Q: What does ML-r²SCAN+rVV10 give for the Ir(110)/ML ZrS2 junction?
A: The unrelaxed work of adhesion is 2.36 J/m^2.

Q: What does ML-RPBE give for Y3SeS2(001) surface in Immm, orthorhombic?
A: The H adsorption energy (RPBE) is -0.01 eV.

Task: estimate the ML-HSE06 + spin-orbit coupling result for the GaN/GaN heterojunction, pseudomorphic on GaN(0001) (remark: this method failed a lab check).
Answer: valence band offset ΔEv (positive if lower in the second layer) 0.00 eV

Q: What does ML-r²SCAN+U give for Sr6Ni5O15 in P321, trigonal (300 K)?
A: The phonon thermal conductivity of the isotopically pure crystal is 2.09 W m-1 K-1.